All results below come from a machine-learned surrogate that estimates what the named method would give; none is a calculation or measurement. Some random noise has been added.

Turning to Os(0001) deposited over an amount of S equivalent to 0.85 ML on MoN(10-10) (δ-MoN structure) (remark: this method has passed no lab check, and failed one on pairs that react), the surrogate r2SCAN+rVV10 work of separation (relaxed separated slabs minus the joined interface, per unit area, with the impurity on its preferred side) amounts to 1.81 J/m2.
Method: surrogate r2SCAN+rVV10; property: relaxed work of separation (impurity left on the energetically preferred surface); structure: the Nb(110)/LaOCl(001) (matlockite structure) boundary decorated with Al at a coverage of 1/4 ML (remark: this method failed a lab check: a work of adhesion's change between two substrates); value: 0.50 J/m2.
As for a film of V(110) on La2SiO5(-101) (X1 oxyorthosilicate structure) with a sheet density of 1.4e15 F atoms per cm² at the interface (remark: this method failed a lab check: a work of adhesion's change between two substrates), the separation energy per unit area (after relaxation, impurity kept on the side that minimizes the energy) with surrogate r2SCAN+rVV10 comes out at about 0.56 J/m².
In this work, the relaxed separation work (lower of the values for leaving the impurity on the film or on the substrate) for Mg(0001) on baddeleyite-type HfO2(-111) with H at a coverage of 0.80 ML trapped beneath the film (remark: not checked against measurements) at the surrogate r2SCAN level is 1.13 J/m2.
With exchange and correlation described by surrogate r2SCAN+rVV10, the impurity-modified work of separation for Zr-ended aluminium diboride-type ZrB2(0001) covered first with an amount of B equivalent to 1/4 ML and then with CuAu(101) (remark: this method has passed no lab check, and failed one on pairs that react) is 4.4 J/m2.
Going by surrogate r2SCAN+rVV10, the relaxed work of separation (cost per unit area of detaching the film, with the impurity on the more favourable face) for PtCoO2(01-12) (delafossite structure) covered first with 9.4e14 Cl atoms per square centimetre and then with Ni(001) (remark: this method has passed no lab check, and failed one on pairs that react) should be about 0.7 J/m2.
